ML-DFT (r2SCAN) predicts that amorphous Si<sub>33.6</sub>Nb<sub>5.5</sub>O<sub>20.7</sub>N<sub>40.2</sub> (remark: a learned potential made the glass) has a static dielectric constant of 9.1. ML-DFT (r2SCAN) gives amorphous Sb12Ge33Ga55 (remark: a learned potential made the glass) a static dielectric constant of 23.1. ML-DFT (r2SCAN) predicts that amorphous Sn<sub>21.6</sub>Ga<sub>5.9</sub>Ge<sub>5.6</sub>Zn<sub>1.7</sub>O<sub>65.1</sub> (remark: a learned potential made the glass) has a static dielectric constant of 13.4. ML-DFT (r2SCAN) gives amorphous Si<sub>21.9</sub>B<sub>10.2</sub>Zn<sub>4.4</sub>O<sub>63.5</sub> (remark: a learned potential made the glass) a static dielectric constant of 4.35. ML-DFT (r2SCAN) gives amorphous Sn<sub>16</sub>Al<sub>11.4</sub>Pb<sub>7.4</sub>Zn<sub>4.3</sub>O<sub>60.9</sub> (remark: a learned potential made the glass) a static dielectric constant of 14.2. ML-DFT (r2SCAN) gives amorphous Si<sub>14.6</sub>La<sub>14.6</sub>Ta<sub>5.6</sub>O<sub>65.2</sub> (remark: a learned potential made the glass) a static dielectric constant of 14.1. ML-DFT (r2SCAN) predicts that amorphous Zn<sub>29.8</sub>Si<sub>7.1</sub>Ga<sub>7.6</sub>O<sub>55.5</sub> (remark: a learned potential made the glass) has a static dielectric constant of 10.7. ML-DFT (r2SCAN) predicts that amorphous Fe60Si40 oxide (remark: a learned potential made the glass) has a static dielectric constant of 8.3. ML-DFT (r2SCAN) gives amorphous germanium-selenium-sulfur (47 at.% Ge, 32 at.% Se and 21 at.% S) (remark: a learned potential made the glass) a static dielectric constant of 17.7. ML-DFT (r2SCAN) gives amorphous Sn40W27Te24Si9 oxide (remark: a learned potential made the glass) a static dielectric constant of 13.2. ML-DFT (r2SCAN) gives amorphous Ti82Ba18 oxynitride with 60% N (remark: a learned potential made the glass) a static dielectric constant of 28.7. ML-DFT (r2SCAN) predicts that amorphous gallium-hafnium-bismuth (68 at.% Ga, 25 at.% Hf and 7 at.% Bi) (remark: a learned potential made the glass) has a static dielectric constant of 18.7. ML-DFT (r2SCAN) predicts that amorphous titanium-nitrogen-hydrogen (69 at.% Ti, 24 at.% N and 7 at.% H, 2.816 g/cc) (remark: a learned potential made the glass) has a static dielectric constant of 16.4. ML-DFT (r2SCAN) predicts that amorphous La54Sr27Pb19 oxynitride with 50% N (remark: a learned potential made the glass) has a static dielectric constant of 23.3. ML-DFT (r2SCAN) gives amorphous Si<sub>24.4</sub>Na<sub>13.8</sub>Al<sub>2.4</sub>O<sub>59.3</sub> (remark: a learned potential made the glass) a static dielectric constant of 5.50. ML-DFT (r2SCAN) predicts that amorphous Hf<sub>21.5</sub>Al<sub>18.3</sub>O<sub>39.7</sub>N<sub>20.5</sub> (remark: a learned potential made the glass) has a static dielectric constant of 16.8. ML-DFT (r2SCAN) predicts that amorphous P<sub>14.7</sub>Al<sub>12.2</sub>Mg<sub>9</sub>O<sub>64.1</sub> (remark: a learned potential made the glass) has a static dielectric constant of 6.12. ML-DFT (r2SCAN) gives amorphous Si<sub>29.6</sub>B<sub>10.4</sub>O<sub>30.6</sub>N<sub>29.4</sub> (remark: a learned potential made the glass) a static dielectric constant of 5.50. ML-DFT (r2SCAN) predicts that amorphous tantalum-germanium-sulfur (23 at.% Ta, 49 at.% Ge and 28 at.% S) (remark: a learned potential made the glass) has a static dielectric constant of 20.9. ML-DFT (r2SCAN) predicts that amorphous Zr<sub>25.3</sub>Sr<sub>11.5</sub>Si<sub>1.5</sub>O<sub>54.2</sub>N<sub>7.4</sub> (remark: a learned potential made the glass) has a static dielectric constant of 19.2. ML-DFT (r2SCAN) predicts that amorphous platinum-carbon-hydrogen (44 at.% Pt, 31 at.% C and 25 at.% H, 2.169 g/cc) (remark: a learned potential made the glass) has a static dielectric constant of 14.2. ML-DFT (r2SCAN) gives amorphous Si<sub>23.9</sub>B<sub>7.7</sub>Al<sub>3.5</sub>O<sub>64.8</sub> (remark: a learned potential made the glass) a static dielectric constant of 3.88. ML-DFT (r2SCAN) gives amorphous antimony-tellurium-selenium (32 at.% Sb, 51 at.% Te and 17 at.% Se) (remark: a learned potential made the glass) a static dielectric constant of 41.6. ML-DFT (r2SCAN) predicts that amorphous Sr<sub>27.3</sub>Bi<sub>18.2</sub>O<sub>54.5</sub> (remark: a learned potential made the glass) has a static dielectric constant of 15.1. ML-DFT (r2SCAN) gives amorphous germanium-arsenic-tellurium-selenium (15 at.% Ge, 20 at.% As, 51 at.% Te and 14 at.% Se) (remark: a learned potential made the glass) a static dielectric constant of 19.9. ML-DFT (r2SCAN) gives amorphous Si47Al39La14 oxide (remark: a learned potential made the glass) a static dielectric constant of 7.9. ML-DFT (r2SCAN) gives amorphous PS<sub>9</sub> (remark: a learned potential made the glass) a static dielectric constant of 5.03. ML-DFT (r2SCAN) predicts that amorphous La53Al47 oxide (remark: a learned potential made the glass) has a static dielectric constant of 17.7. ML-DFT (r2SCAN) gives amorphous Si<sub>22</sub>P<sub>11.8</sub>O<sub>51.6</sub>N<sub>14.6</sub> (remark: a learned potential made the glass) a static dielectric constant of 4.80. ML-DFT (r2SCAN) gives amorphous Hf<sub>20.8</sub>Y<sub>12</sub>Si<sub>2.5</sub>O<sub>64.7</sub> (remark: a learned potential made the glass) a static dielectric constant of 18.1. ML-DFT (r2SCAN) predicts that amorphous Bi64Ni18Mg18 oxide (remark: a learned potential made the glass) has a static dielectric constant of 21.2. ML-DFT (r2SCAN) predicts that amorphous La<sub>17.8</sub>Hf<sub>10.6</sub>Al<sub>9.5</sub>O<sub>62.1</sub> (remark: a learned potential made the glass) has a static dielectric constant of 19.7.